a-Ge–Sb–S (20 at.% Ge, 36 at.% Sb and 44 at.% S) by ML-HSE06 (remark: a learned potential made the glass) => estimated Eg (without band tails) 1.75 eV
amorphous Al50Zr42Si8 oxynitride with 65% N by ML-r2SCAN+rVV10 (remark: a learned potential made the glass) => Young's modulus (Y) 169 GPa
Sc2Si2O7 in Fd-3m, interstitial B by an ML model of the study of a defect (r2SCAN, against HSE06's band edges) (remark: further charges may be stable) => formation energy of the defect with the Fermi level at mid-gap, under growth conditions that favour it 2.94 eV
a-Al2O3/crystalline MoWN2 interface by ML-r2SCAN (remark: a learned potential made the glass) => work of separation W_sep without relaxation 1.90 J/m^2